Sc2ZrAsB [P-1] by ML-DFT-r2SCAN => imaginary part of the dielectric constant due to interband transitions at 1 eV 20
monoclinic ZnNiTe3O8 [C2] by ML-r2SCAN+U shifted to the HSE06 gap => refractive index n (λ = 589 nm) 2.1
tetragonal BaMgSi3Ni [I-4m2] by ML-DFT-r2SCAN => Young's modulus 115 GPa
monoclinic NaPbPS2 [P2/c] by ML-DFT-r2SCAN => band gap Eg neglecting spin-orbit coupling (r2SCAN) 1.4 eV
TlBaCl3 [Pnma] by ML-r2SCAN+rVV10 => atomization energy per atom 4.0 eV per atom
cubic Pt2CuZn [Fm-3m] by ML-DFT-r2SCAN => C12 188 GPa
Ca3Fe16Pt3 [R-3m] by ML-DFT-r2SCAN => average volume per atom 15 Å³ per atom
orthorhombic Zr2Pt2Ag [Immm] by ML-DFT-r2SCAN => figure of merit ρ0λ 13 ×10⁻¹⁶ Ω m²